Estimates only: a machine-learned model predicted what each named method would give, and no value below is a calculation or measurement. Some random noise has been added.

Here the association energy for neutral defects (energy released on pairing) for C_i-F_Ge in zinc-blende GeSi (an ordered alloy) is given by surrogate HSE06 hybrid DFT as about 3.41 eV.
For the trap binding energy (last interstitial only, all species neutral, positive if trapped) for the complex formed when a single Hf interstitial joins the vacancy-centred Be4V cluster in diamond-cubic Ge (Fd-3m), the surrogate HSE06 hybrid DFT value is about 1.37 eV.
Result for diamond-cubic Ge (Fd-3m) containing one Mo atom in an interstitial position attached to a vacant site bordered by three Al in substitutional positions (remark: all defects neutral), surrogate HSE06 hybrid DFT level, incremental interstitial binding energy: about 2.4 eV.
With exchange and correlation described by surrogate HSE06 hybrid DFT, the binding energy E$_{b}$ (neutral pair from neutral constituents, > 0 is attractive) for interstitial H next to interstitial Ti in diamond cubic Si (Fd-3m) is 1.65 eV.
The predicted pairing energy (neutral pair from neutral constituents, isolated defects minus complex) for Ni on Si's site next to interstitial Ta in zinc-blende SiGe (F-43m, an ordered alloy), using surrogate HSE06 hybrid DFT, is 2.3 eV.
The pair binding energy for neutral pair from neutral constituents (energy released on pairing) obtained with surrogate HSE06 hybrid DFT for a tantalum interstitial defect neighboring a niobium interstitial defect (Ta_i–Nb_i) in Si-I is 1.3 eV.
